Machine-learning estimates, not calculations

When Be on C's site next to interstitial Li in C in Fd-3m is calculated with surrogate DFT-HSE06, the binding energy of the complex (positive means attraction) for EF = Ev + Eg/2 is 3.87 eV.
When a K–Y defect pair (K_i–Y_Ti) in anatase (TiO2) is calculated with ML-estimated DFT-HSE06, the binding energy of the complex (positive means attraction) for neutral pair from neutral constituents is 2.79 eV.
We ran ML-predicted DFT-HSE06 on a H–Hf defect pair (H_i–Hf_Ga) in wurtzite GaN and found that its binding energy of the complex (positive means attraction) for Hf_Ga^1+ + H_i^1- -> (Hf_Ga-H_i)^0 is 1.19 eV.
We ran ML-DFT-HSE06 on a Ti–Ga defect pair (TiSc–GaO) in C-type Sc2O3 and found that its binding energy of the complex (positive means attraction) for Ga_O^5+ + Ti_Sc^1+ -> (Ga_O-Ti_Sc)^6+ is -0.67 eV.